Task: estimate the ML-DFT (r2SCAN) result for VMo3Os4 intermetallic [#141].
Answer: formation energy from the elements -0.07 eV per atom

Task: estimate the ML-DFT (r2SCAN) result for the (010) surface of Ti6Pd5Sn [Cmmm].
Answer: electron work function 4.16 eV

Task: estimate the ML-r2SCAN+rVV10 result for the thallium uranium bromide TlUBr6 [#148].
Answer: formation energy from the elements -1.31 eV per atom

Q: What does ML-r2SCAN+rVV10 with HSE06 band edges give for C2/c SrSiO3(11-1) contacted by Fm-3m TiC(100) (remark: this method failed a lab check)?
A: The n-SBH is 2.18 eV.

Q: What does ML-r2SCAN+rVV10 give for a neutral barium vacancy (Vac_Ba) in barium vanadium sulfide Ba3V2S8 [#15] (Ba-rich)?
A: The E_form is 7.21 eV.

Q: What does ML-r2SCAN+rVV10 give for a (110)-oriented AgCuCdGeSe4 surface [#82]?
A: The specific surface energy is 0.60 J/m².

Q: What does ML-r2SCAN+U give for the lithium gallium manganese oxide LiGaMn4O8 [#216]?
A: The modulus of rigidity (G) is 64 GPa.

Task: estimate the ML-r2SCAN+rVV10 result for Pm-3m YMg(100) on R-3m Al4C3(0001) (remark: this method failed a lab check).
Answer: work of separation 1.46 J/m²